Within an ML model of a dielectric-dependent hybrid + spin-orbit coupling, BiGaO3/NaSbO3 (substrate: LaInO3(001)) (remark: this method failed a lab check) is found to have a hole barrier from BiGaO3 into NaSbO3 of 1.16 eV. Sr0.5Ba0.5HfO3/Ag0.5K0.5SbO3 (substrate: SrTiO3(001)) was studied in an ML model of a dielectric-dependent hybrid + spin-orbit coupling (remark: this method failed a lab check), where its hole barrier from Ba0.5Sr0.5HfO3 into K0.5Ag0.5SbO3 equals -0.71 eV. LaAl0.75Lu0.25O3/KTa0.75Nb0.25O3 on KTaO3(001) was studied in an ML model of a dielectric-dependent hybrid + spin-orbit coupling (remark: this method failed a lab check), where its hole barrier from LaAl0.75Lu0.25O3 into KTa0.75Nb0.25O3 equals 0.25 eV. β-Ga1.75In0.25O3/β-Al0.75In0.5Ga0.75O3 (substrate: β-Al0.25In0.25Ga1.5O3(001)) was studied in an ML model of a dielectric-dependent hybrid + spin-orbit coupling (remark: this method failed a lab check), where its hole barrier from β-In0.25Ga1.75O3 into β-Al0.75In0.5Ga0.75O3 equals -0.07 eV.